Estimated by a model fitted to DFT

* 4H-SiC, Cl<sub>C</sub>–Ti<sub>C</sub> pair: ML-HSE complex binding energy (Cl<sub>C</sub><sup>+2</sup> + Ti<sub>C</sub><sup>0</sup> → (Cl<sub>C</sub>-Ti<sub>C</sub>)<sup>+2</sup>, energy released on pairing) 0.55 eV
* HfO2 (space group Pca21), W on Hf's site next to Zr on Hf's site: surrogate HSE complex binding energy (W<sub>Hf</sub><sup>-3</sup> + Zr<sub>Hf</sub><sup>0</sup> → (W<sub>Hf</sub>-Zr<sub>Hf</sub>)<sup>-3</sup>, energy released on pairing) 0.14 eV